Learned estimates of DFT results for possibly hypothetical materials (not simulated directly).

When monoclinic In₆IrNi₆Si₂ (Pm, #6) is calculated with ML-OFR2, the predicted band gap is 0.00 eV.
When the LaGaO₃/Sr₀.₅Pb₀.₅Hf₀.₂₅Ti₀.₇₅O₃ heterojunction grown on NdScO₃(001) is calculated with an ML model of a dielectric-dependent hybrid + spin-orbit coupling (remark: this method failed a lab check), the hole barrier from the first layer into the second is -0.86 eV.
We ran ML-r²SCAN with HSE06 band edges on the AlGaN₂(0001)–Nb₃Au interface (remark: this method failed a lab check) and found that its electron barrier is 1.03 eV.
When cubic RuAl(100) on top of rhombohedral Bi₂GeTe₄(0001) is calculated with ML-r²SCAN+rVV10 with HSE06 band edges (remark: this method failed a lab check), the electron barrier is -0.25 eV.